At the ML-r2SCAN+U level, Fe3WS8 [P2] (for T = 300 K) shows an anharmonic phonon line width in % of frequency (heat-capacity-weighted average) of 0.50.
At the ML-r2SCAN level, Nb10Zn3Au20 [C2/m] shows a density of states at the Fermi energy including spin-orbit interaction of 0.493 per eV per atom.
According to ML-r2SCAN+rVV10, Sn12H10Cl2NNaO5 [P-1] has a shear-wave speed cs of 1.44 km/s.
At the ML-r2SCAN+rVV10 level, Mn2PtS6 [C2/m] shows an energy of the next same-spin conduction band above the lowest conduction band of 0.04 eV.